{"compound": "FeTiSnO6", "space_group": "Cm, monoclinic", "method": "ML-r2SCAN+U", "highest LO phonon frequency at Γ [1/cm]": 773}
{"compound": "Rb2KMnF6", "space_group": "I4/mmm, tetragonal", "method": "ML-r2SCAN+U", "highest LO phonon frequency at Γ [1/cm]": 608}
{"compound": "MgGa4P4S", "space_group": "R3m, rhombohedral", "method": "ML-r2SCAN", "highest LO phonon frequency at Γ [1/cm]": 429}
{"compound": "InAl2Sb3", "space_group": "Pmmn, orthorhombic", "method": "ML-r2SCAN+rVV10", "highest LO phonon frequency at Γ [1/cm]": 346}